Neural-network predictions for possibly hypothetical materials (not calculations)

ML-r2SCAN with HSE06 band edges run on AlGaN₂ (0001̄)–ScIn₃ interface (remark: this method failed a lab check) finished: barrier height Φ_Bn = 1.46 eV
ML-r2SCAN with HSE06's shift run on amorphous Sb64Te36 (remark: a learned potential made the glass; this method failed a lab check) finished: estimated Tauc bandgap E_g = 0.32 eV
ML-DFT-HSE06 run on Ga₁₅CoSi₂Sn₆Te₈ (C2, monoclinic) finished: estimated E_gap = 0.61 eV
ML-r2SCAN+rVV10 run on C₇H₁₂N₄O₅ (P2₁, monoclinic), (110) slab finished: surface formation energy = 0.20 J m-2